Surrogate-model predictions

Nickel substituting for silicon next to sulfur substituting for nitrogen in sinoite (disilicon dinitride oxide) was studied in estimated HSE06, where its binding energy (positive if they attract) (Ni_Si(-2) + S_N(0) → Ni_Si–S_N(-2)) equals 2.2 eV.

Within estimated HSE06, rhenium substituting for gallium next to tellurium substituting for oxygen in β-gallium sesquioxide is found to have a binding energy (positive if they attract) (Re_Ga(+3) + Te_O(+2) → Re_Ga–Te_O(+5)) of -1.3 eV.

Molybdenum substituting for tin next to yttrium substituting for tin in cassiterite (tin(IV) oxide) was studied in estimated HSE06, where its binding energy (positive if they attract) (Fermi level at the valence band's top) equals 0.25 eV.

Arsenic substituting for oxygen next to a fluorine interstitial in ceria (ceric oxide) was studied in ML-estimated HSE06 (remark: shallow levels aren't counted), where its transition level above valence band (+6/+4) equals 0.98 eV.

Fluorine substituting for oxygen next to niobium substituting for germanium in α-quartz germanium(IV) oxide (P3121) was studied in ML-estimated HSE06, where its binding energy (positive if they attract) (between neutral defects) equals 2.43 eV.

Within ML-estimated HSE06, I on S's site next to a vacancy of S in 2H-MoS2 (P63/mmc) is found to have a binding energy (positive if they attract) (I_S(+1) + v_S(0) → I_S–v_S(+1)) of 0.19 eV.

Within surrogate HSE06, arsenic substituting for tellurium next to a chlorine interstitial in zinc-blende cadmium(II) telluride (remark: shallow levels aren't counted) is found to have a transition level below conduction band (0/-2) of 0.51 eV.

Within estimated r2SCAN, calcium-vacancy-assisted migration of calcium-site scandium in CaF2 (calcium difluoride) (Fm-3m) (fluorite-type, singly negative) is found to have a migration barrier of 2.4 eV.

Aluminum substituting for gallium next to chlorine substituting for arsenic in zinc-blende gallium monoarsenide was studied in ML-HSE06, where its binding energy (positive if they attract) (Al_Ga(0) + Cl_As(0) → Al_Ga–Cl_As(0)) equals 0.36 eV.

Copper substituting for magnesium next to iron substituting for magnesium in rock-salt magnesium monoxide was studied in ML-predicted HSE06 (remark: shallow levels aren't counted), where its transition level above valence band (-1/-2) equals 6.33 eV.

Silicon substituting for aluminum next to zinc substituting for aluminum in wurtzite aluminium nitride (P63mc) was studied in ML-HSE06, where its binding energy (positive if they attract) (Si_Al(+1) + Zn_Al(0) → Si_Al–Zn_Al(+1)) equals 0.16 eV.

Within ML-estimated HSE06, calcium substituting for scandium next to silicon substituting for scandium in C-type scandium sesquioxide (remark: shallow levels aren't counted) is found to have a transition level above valence band (0/-2) of 5.21 eV.

Within ML-HSE06, tin substituting for indium next to tantalum substituting for indium in zinc-blende indium monophosphide is found to have a binding energy (positive if they attract) (Fermi level at the valence band's top) of -0.58 eV.

Sulfur substituting for nitrogen next to scandium substituting for silicon in β-trisilicon tetranitride was studied in ML-HSE06, where its binding energy (positive if they attract) (between neutral defects) equals 5.01 eV.

Within surrogate HSE06, B on La's site next to Si on La's site in hexagonal La2O3 (P-3m1) is found to have a binding energy (positive if they attract) (B_La(+3) + Si_La(+1) → B_La–Si_La(+4)) of 0.58 eV.

Within ML-r2SCAN, selenium-vacancy-assisted migration of selenium-site carbon in ZnSe (zinc monoselenide) (F-43m) (zinc-blende, net charge 0) is found to have a migration barrier of 2 eV.

Within ML-estimated HSE06, manganese substituting for hafnium next to silicon substituting for oxygen in monoclinic hafnium(IV) oxide (remark: shallow levels aren't counted) is found to have a transition level above valence band (+6/+5) of 0.07 eV.

Within estimated HSE06, Mg on Ga's site next to Se on P's site in zinc-blende GaP (F-43m) is found to have a binding energy (positive if they attract) (Fermi level at the valence band's top) of 0.67 eV.

Within estimated HSE06, vanadium substituting for silicon next to a copper interstitial in 4H-carborundum (P63mc) is found to have a binding energy (positive if they attract) (vanadium_Si(0) + Cu_i(+1) → vanadium_Si–Cu_i(+1)) of 0.72 eV.

Within ML-HSE06, a chlorine interstitial next to a hydrogen interstitial in wurtzite gallium mononitride is found to have a binding energy (positive if they attract) (Cl_i(0) + H_i(+1) → Cl_i–H_i(+1)) of 0.71 eV.

Within ML-predicted HSE06, carbon substituting for oxygen next to indium substituting for zirconium in monoclinic zirconium(IV) oxide (remark: shallow levels aren't counted) is found to have a transition level above valence band (+1/0) of 3.21 eV.

Lanthanum substituting for zirconium next to antimony substituting for zirconium in HfZrO4 (hafnium zirconate) (Pc) (an ordered alloy) was studied in surrogate HSE06, where its binding energy (positive if they attract) (La_Zr(-1) + Sb_Zr(-2) → La_Zr–Sb_Zr(-3)) equals -0.08 eV.

Arsenic substituting for gallium next to manganese substituting for indium in InGaZnO4 (indium gallium zinc oxide) (P2/m) (an ordered alloy) was studied in ML-estimated HSE06, where its binding energy (positive if they attract) (As_Ga(0) + Mn_In(0) → As_Ga–Mn_In(0)) equals 0.08 eV.

Interstitial chromium diffusion in SiO2 (silicon(IV) oxide) (P3221) (α-quartz, triply positive) was studied in estimated r2SCAN, where its migration barrier equals 0.53 eV.